Surrogate-model predictions

4H-SiC, B on Si's site next to Mn on C's site by ML-estimated HSE06 (remark: shallow levels aren't counted) → distance of the -1/-2 level below the conduction band 0.22 eV